Estimates for ideal, clean interfaces

When P21/c NdPO4(001) on I41/amd LuVO4(100) is calculated with surrogate r2SCAN+rVV10, the work of separation per unit area is 1.22 J m⁻².
When a Tm(10-10) (P63/mmc)/ZrH2(101) (I4/mmm) stack is calculated with surrogate r2SCAN+rVV10, the work of separation per unit area is 2.32 J m⁻².
When a ZrOS(100) (P213)/GaAs(110) (F-43m) stack is calculated with surrogate r2SCAN+rVV10, the work of separation per unit area is 0.94 J m⁻².
When Fm-3m Cu(111) on Fm-3m PbS(111) is calculated with surrogate r2SCAN+rVV10 (remark: this method failed a lab check: work of separation), the work of separation per unit area is 0.73 J m⁻².
When an Ag2F(10-10) (P-3m1)/4H SiC(10-10) stack is calculated with surrogate r2SCAN+rVV10 (remark: this method failed a lab check: work of separation), the work of separation per unit area is 2.79 J m⁻².
We ran surrogate r2SCAN+rVV10 on a Hf2Te(001) (C2/m)/Sr2Nb5O9(001) (P4/mmm) stack and found that its work of separation per unit area is 1.11 J m⁻².
When an YbIn(111) (Pm-3m)/LiBr(100) (Fm-3m) stack is calculated with surrogate r2SCAN+rVV10 (remark: this method failed a lab check: work of separation), the work of separation per unit area is 0.44 J m⁻².
We ran surrogate r2SCAN+rVV10 on a Mo(110) (Im-3m)/Cu3Al(100) (Pmmn) stack and found that its work of separation per unit area is 4.06 J m⁻².
We ran surrogate r2SCAN+rVV10 on a LaH2(111) (Fm-3m)/MnAl(001) (P4/mmm) stack and found that its work of separation per unit area is 1.88 J m⁻².
We ran surrogate r2SCAN+rVV10 on a NiF2(110) (P42/mnm)/Na2S(110) (Fm-3m) stack and found that its work of separation per unit area is 1.13 J m⁻².
When a SrZrN2(10-14) (R-3m)/RuGe(100) (P213) stack is calculated with surrogate r2SCAN+rVV10, the work of separation per unit area is 1.94 J m⁻².
We ran surrogate r2SCAN+rVV10 on P-3m1 SiTe2(01-11) on Fdd2 Ba3P4(010) (remark: this method failed a lab check: work of separation) and found that its work of separation per unit area is 0.75 J m⁻².
When a LaZn5(0001) (P6/mmm)/ScPd3(111) (Pm-3m) stack is calculated with surrogate r2SCAN+rVV10, the work of separation per unit area is 3.38 J m⁻².
We ran surrogate r2SCAN+rVV10 on a LaZn(110) (Pm-3m)/Mg2Ge(110) (Fm-3m) stack (remark: this method failed a lab check: work of separation) and found that its work of separation per unit area is 1.66 J m⁻².
We ran surrogate r2SCAN+rVV10 on a Mg(10-11) (P63/mmc)/LiZn(111) (Fd-3m) stack and found that its work of separation per unit area is 1.18 J m⁻².
We ran surrogate r2SCAN+rVV10 on an AuSn(0001) (P63/mmc)/K3P(0001) (P63/mmc) stack (remark: this method failed a lab check: work of separation) and found that its work of separation per unit area is 1.55 J m⁻².
When a Ti2Se(010) (Pnnm)/AuSn4(001) (Ccce) stack is calculated with surrogate r2SCAN+rVV10, the work of separation per unit area is 1.99 J m⁻².
When a NbIr(101) (P4/mmm)/KZnF3(100) (Pm-3m) stack is calculated with surrogate r2SCAN+rVV10 (remark: this method failed a lab check: work of separation), the work of separation per unit area is 1.86 J m⁻².
We ran surrogate r2SCAN+rVV10 on P-3m1 ZrSe2(0001) on Fm-3m PbS(111) and found that its work of separation per unit area is 0.29 J m⁻².
When a B6O(0001) (R-3m)/PdF4(010) (Fdd2) stack is calculated with surrogate r2SCAN+rVV10, the work of separation per unit area is 6.97 J m⁻².
When a Ba2NF(10-14) (R-3m)/Sr2Ge(001) (Pnma) stack is calculated with surrogate r2SCAN+rVV10, the work of separation per unit area is 0.69 J m⁻².
When a RbF(100) (Fm-3m)/Si3Ge(210) (P-4m2) [diamond structure (310)] stack is calculated with surrogate r2SCAN+rVV10, the work of separation per unit area is 0.6 J m⁻².
When a Cu(100) (Fm-3m)/LaMg3(100) (Fm-3m) stack is calculated with surrogate r2SCAN+rVV10, the work of separation per unit area is 2.24 J m⁻².
When P63/mmc Hf(0001) on P63/mcm Hf5Al3N(10-10) is calculated with surrogate r2SCAN+rVV10, the work of separation per unit area is 3.57 J m⁻².
We ran surrogate r2SCAN+rVV10 on a ScGe2(010) (Cmcm)/Pd(111) (Fm-3m) stack and found that its work of separation per unit area is 4.01 J m⁻².
We ran surrogate r2SCAN+rVV10 on a Pd2Si(10-10) (P-62m)/Tb(0001) (P63/mmc) stack and found that its work of separation per unit area is 3.76 J m⁻².
When a W(100) (Im-3m)/HfSe2(0001) (P-3m1) stack is calculated with surrogate r2SCAN+rVV10 (remark: this method failed a lab check: work of separation), the work of separation per unit area is 1.78 J m⁻².
When P63/mmc Hf(10-10) on P63/mmc Ti(10-10) is calculated with surrogate r2SCAN+rVV10, the work of separation per unit area is 3.93 J m⁻².
When Pmn21 AgCu2PS4(010) on Fm-3m NaF(100) is calculated with surrogate r2SCAN+rVV10, the work of separation per unit area is 0.27 J m⁻².
When Pm-3m PrHg(111) on Pm-3m YMg(100) is calculated with surrogate r2SCAN+rVV10, the work of separation per unit area is 2 J m⁻².
We ran surrogate r2SCAN+rVV10 on Fd-3m YIr2(110) on Fd-3m PrMg2(111) and found that its work of separation per unit area is 3.5 J m⁻².
When a Ca(110) (Fm-3m)/Ir4Si5(001) (P21/m) stack is calculated with surrogate r2SCAN+rVV10, the work of separation per unit area is 2.32 J m⁻².